Values estimated by a neural network for possibly hypothetical materials (not first-principles results)

According to ML-RPBE, the (20-21) surface of HfSc3Te2 (P-3m1) has a DFT (RPBE) adsorption energy for N* of -2.77 eV. According to ML-RPBE, a (110) slab of BiCu5Ga4 (P4/mmm) has a DFT (RPBE) adsorption energy for H* of 0.11 eV. According to ML-RPBE, a (112) slab of Mn2Co3Ir2Pt3Rh10 (I4/mmm) has a DFT (RPBE) adsorption energy for O* of 0.22 eV. According to ML-r2SCAN, a (01-12) slab of Co2La (P-3m1) has a CO adsorption energy using the regularized-restored SCAN (r²SCAN) functional of -2.46 eV. According to ML-r2SCAN, a (111) slab of TiPt2Rh21 (Fm-3m) has a CO adsorption energy using the regularized-restored SCAN (r²SCAN) functional of -2.29 eV. At the ML-r2SCAN level, the (110) surface of Sr6Mg4Sc3N10 (P4/mmm) shows a r²SCAN ΔE_ads(H) of -1.73 eV. At the ML-RPBE level, the (0001) surface of Ni2InS3 (P-3m1) shows a DFT (RPBE) adsorption energy for C* of 4.16 eV. According to an ML model of the study of adsorption in HSE06+D4 (starting from r2SCAN+rVV10's structures), the (100) surface of AgHgBr4 (C2/m) has a HSE06+D4 adsorption energy of sulfur of 1.00 eV. According to an ML model of the study of adsorption in HSE06 (starting from r2SCAN's structures), a (001) slab of Li2AuTaTe4 (P-42m) has an adsorption energy E_ads of CO calculated with the HSE06 hybrid functional of -0.47 eV. At the ML model of the study of adsorption in HSE06+D4 (starting from r2SCAN+rVV10's structures) level, a (101) slab of Zr5AuTe4 (I4/mmm) shows a HSE06+D4 adsorption energy of sulfur of -2.84 eV. At the ML model of the study of adsorption in HSE06 (starting from r2SCAN's structures) level, a (010) slab of La2Pd8As (Amm2) shows a HSE06 adsorption energy of S of -2.19 eV. At the ML-RPBE level, a (001) slab of DyFe2Al2B (P4/mmm) shows a DFT (RPBE) adsorption energy for S* of -3.10 eV. At the ML model of the study of adsorption in HSE06 (starting from r2SCAN+rVV10's structures) level, a (112) slab of Ti5FeZn4 (P4/mmm) shows a HSE06 adsorption energy of O of -2.89 eV. According to ML-r2SCAN, the (310) surface of V8C2N (C2/m) has a r²SCAN ΔE_ads(F) of -2.64 eV. At the ML-BEEF-vdW, on RPBE's structures level, the (100) surface of Ti7TaN8 (Fm-3m) shows an adsorption energy ΔE_O calculated with the BEEF-vdW functional of -1.14 eV. According to ML-RPBE, a (11-20) slab of Zr3TeSe2 (P-6m2) has a DFT (RPBE) adsorption energy for N* of -1.71 eV.